Values estimated by a neural network for materials that may not exist:

Mn2NbNi3Se8 in C2/m; ML-r²SCAN+rVV10; predicted band gap 0.00 eV
amorphous TiCo (atomic ratio Ti:Co = 52:48); ML-r²SCAN (remark: a learned potential made the glass); formation energy -0.13 eV/atom
P6422 TaSi2(10-11) on Fm-3m LiCl(100); ML-r²SCAN+rVV10 with HSE06 band edges (remark: this method failed a lab check); electron barrier 3.91 eV
Ti2ReRh in Fm-3m, (210) slab; ML-r²SCAN; work function 3.92 eV
amorphous Ti76Si20Sr4 oxide; ML-r²SCAN+rVV10 (remark: a learned potential made the glass); density 3.57 g/cm³
monolayer GeS on Co(10-10); ML-r²SCAN+rVV10 with HSE06 band edges (remark: this method failed a lab check); electron barrier 0.84 eV
BiGaIr2S6 in P21/m; ML-r²SCAN+rVV10, quasi-harmonic to first order; mean linear thermal expansion at 300 K by r2SCAN 7.0 10⁻⁶/K
BaNi2Ga in R-3m, (20-25) slab; ML-r²SCAN; work function 2.81 eV
C10H6Cl2N2S2 in P-1; ML-r²SCAN+rVV10; mean electron mass 4.1 electron masses
BiSn2Te4 in R-3m, (10-11) surface; ML-r²SCAN+rVV10; work function 4.69 eV
ScGaO3 in P63/mmc, (0001) slab; ML-r²SCAN; surface energy 1.23 J/m²
In0.625Al0.375As0.9375P0.0625/In0.75Al0.25P heterojunction (substrate: InP(001)); ML-HSE06 + spin-orbit coupling (remark: this method failed a lab check); hole barrier from the first layer into the second 0.30 eV